ML-r2SCAN gives ScSe2B2N (I4/mmm) an estimated band gap E_g of 0.1 eV.
ML-r2SCAN+rVV10 gives the Re(0001)/RuB2(110) interface (remark: this method failed a lab check) a reversible work per unit area to separate the interface into two free surfaces of 4.9 J m-2.
ML-r2SCAN+rVV10 predicts that TiAl(101) on Ta2Si(112) (CuAl2 structure) (remark: this method failed a lab check) has a reversible work per unit area to separate the interface into two free surfaces of 3.8 J m-2.
ML-r2SCAN predicts that a (100) slab of Zr4Bi3 (I-43d) has a surface energy per unit area of 1.0 J m-2.
ML-r2SCAN with HSE06 band edges gives Ca2N on β-Ga2O3(001) (remark: this method failed a lab check) a Φ_Bn of 0.0 eV.
ML-HSE06 with spin–orbit coupling predicts that Al0.4375Ga0.5625Sb/In0.625Al0.3125Ga0.0625As on InAs(001) (remark: this method failed a lab check) has a barrier height for electrons going from Al0.4375Ga0.5625Sb to In0.625Al0.3125Ga0.0625As of -0.9 eV.
ML-RPBE gives a (111) slab of Ni2RhPt3 (P4/mmm) an E_ads(N) from RPBE of 0.1 eV.
ML-r2SCAN and r2SCAN+rVV10 gives Ge2SeTe (P21/m) a static dielectric constant of 51.
ML-r2SCAN predicts that amorphous Fe68Ga4B28 alloy (at.%) (remark: a learned potential made the glass) has a dens. of 7.2 g cm⁻³.
ML-HSEsol gives In3BSb4 (P-43m) a static dielectric constant of 16.
ML-r2SCAN with HSE06's shift gives a-Hf0.85Mg0.15O1.15N0.47 (remark: a learned potential made the glass; this method failed a lab check) an estimated Tauc gap energy E_T of 3.7 eV.
ML-r2SCAN predicts that the (110) surface of GeO2 (P42/n) has an ionization potential of 8.3 eV.
an ML model of a dielectric-dependent hybrid with spin–orbit coupling predicts that a LaScO3/Ba0.5Sr0.5TiO3 heterostructure, coherently strained to (001)-oriented PbTiO3 (remark: this method failed a lab check) has a barrier height for holes going from LaScO3 to Ba0.5Sr0.5TiO3 of -0.2 eV.
ML-r2SCAN+rVV10 gives SrLaBiTe (F-43m) an estimated band gap E_g of 0.6 eV.
ML-r2SCAN+rVV10 with HSE06 band edges predicts that cubic BaTe(100) on top of cubic InP(100) has a barrier height for holes going from BaTe to InP of -0.3 eV.
ML-r2SCAN+rVV10 predicts that CsAuSe3 (C2/c) has a CBM effective mass of 0.5 m0.
ML-r2SCAN+rVV10 with HSE06 band edges gives cubic BP(110) covered by cubic Laves phase ZrW2(110) (remark: this method failed a lab check) a Φ_Bn of 1.0 eV.
ML-r2SCAN predicts that MgCdZnO3 (Pna21) has a m_h* of 2.7 m0.
ML-r2SCAN predicts that a (11-20) slab of CaY2Cu9 (R-3m) has a WF of 3.8 eV.
ML-r2SCAN+rVV10 gives a hexagonal Pm(0001)/rhombohedral InSe(0001) junction, lattice match 2 (remark: this method failed a lab check) a work per unit area to separate the interface into two free surfaces of 2.0 J m-2.
ML-r2SCAN gives CsAgPuS3 (Cmcm) a CBM effective mass of 8 m0.
ML-r2SCAN predicts that a (001) slab of Hf2Ta2N5 (C2/m) has a WF of 3.4 eV.
ML-r2SCAN gives SrRhRuO6 (P-42m) an E_f of -1.4 eV per atom.
ML-r2SCAN+rVV10 gives Rb6Tl10SnHgBr18 (C2/m) a CBM effective mass of 0.6 m0.